formula	space group	system	theory	remark	result
Ga	P6₃/mmc, hexagonal	single tungsten impurity atom	ML-r2SCAN	-	impurity solution energy relative to its pure element 1.72 eV
Hf4 Mg1 Pd1	P4/mmm, tetragonal	-	ML-r2SCAN	-	G-modulus 51 GPa
largely disordered CaTi gate electrode on a-ZrO₂, interfacial oxygen 4.5 nm⁻²	-	-	ML-r2SCAN	a learned potential made the glass	work per unit area to separate the interface without relaxation 4.14 J m-2
Br1 Hg1	I4/mmm, tetragonal	-	ML-HSE06	-	estimated electronic band gap 2.70 eV